Machine-learning estimates, not calculations

compound & method & work of separation [J/m²] \\
\hline
I4/mmm MoSi2(110) on I41md TaAs(101) & estimated r²SCAN+rVV10 & 2.89 \\
HgCdO$_{2}$ (11$\bar{1}$) [C2/m] on a Sr$_{4}$P$_{2}$O (001) [I4/mmm] substrate & estimated r²SCAN+rVV10 & 1.37 \\
Fm-3m CeO2(111) on F-43m GaN(111)A & estimated r²SCAN+rVV10 & 1.77 \\
MgBe$_{2}$N$_{2}$ (0001) [P$\bar{3}$m1] on a Sr$_{3}$BiN (110) [Pm$\bar{3}$m] substrate & estimated r²SCAN+rVV10 & 0.49 \\
Fm-3m ScAs(100) on R32 Ni3S2(01-12) & estimated r²SCAN+rVV10 & 2.11 \\
Bi$_{4}$Se$_{3}$ (0001) [R$\bar{3}$m] on a Bi$_{2}$Ir$_{2}$O$_{7}$ (100) [Fd$\bar{3}$m] substrate & estimated r²SCAN+rVV10 & 0.6 \\
Fm-3m ThGe(100) on Pm-3m ScRh3(100) & estimated r²SCAN+rVV10 & 3.95 \\
PaAs$_{2}$ (001) [P4/nmm] on a TaB$_{2}$ (10$\bar{1}$1) [P6/mmm] substrate & estimated r²SCAN+rVV10 & 1.57 \\
ZrGe (110) [Pnma] on a ZrSi$_{2}$ (010) [Cmcm] substrate & estimated r²SCAN+rVV10 & 2.61 \\
Ni (110) [Fm$\bar{3}$m] on a Ta$_{3}$Al$_{2}$C (100) [P4$_{1}$32] substrate & estimated r²SCAN+rVV10 & 4.58 \\
Sc$_{2}$Te$_{3}$ (001) [Fddd] on an AlAs (110) [F$\bar{4}$3m] substrate & estimated r²SCAN+rVV10 & 1.1 \\
WB (112) [I4$_{1}$/amd] on a Zr$_{2}$Ni (101) [I4/mcm] substrate & estimated r²SCAN+rVV10 & 4.29 \\